# A fitted model's guesses for possibly hypothetical materials (not calculations)

* LaInO3(010) (orthorhombic perovskite type)/CuAu(101) interface: ML-r2SCAN+rVV10 (remark: this method failed a lab check) work of separation 1.75 J/m^2
* C18H11PrF2N2O2 (space group P21): ML-r2SCAN+rVV10 (remark: 4f levels left out) estimated E_gap 2.56 eV
* SrGdAgSe2S (010) (space group Cmcm): ML-r2SCAN+rVV10 ionization potential (IP) 3.64 eV
* La2B2GeS8 (space group Cmc21): ML-r2SCAN bulk modulus K 60 GPa
* YSnNbO6 (space group C2/c): ML-r2SCAN clamped-ion dielectric permittivity ε(∞) 4.33
* Ge1−xSnx (x = 0.03125)/Si1−xGex (x = 0.34375) grown on Si0.5Ge0.5(001): ML-HSE06 + SOC (remark: this method failed a lab check) conduction band step from Ge0.96875Sn0.03125 to Si0.65625Ge0.34375 -0.35 eV
* NiInGa4Te8 (space group P-42m): ML-r2SCAN+rVV10 (remark: without LO-TO splitting) highest Γ-point phonon frequency 228 cm^-1
* Y3ZnFeCu13 (space group P2/m), (100) surface: ML-r2SCAN work function Φ 3.91 eV
* germanium arsenide (210) (space group Pbam): ML-r2SCAN surface formation energy 0.36 J/m^2
* Mg8Hg3NbTe12 (space group P1): ML-r2SCAN+rVV10 estimated E_gap 0.37 eV
* ZnSe/AlxGa1−xAs (x = 0.5) grown on ZnSe(001): ML-HSE06 + SOC (remark: this method failed a lab check) conduction band step from ZnSe to Al0.5Ga0.5As 0.36 eV
* NiPt12In3 (space group P4/mmm): ML-r2SCAN plasma frequency ω_p 3.86 eV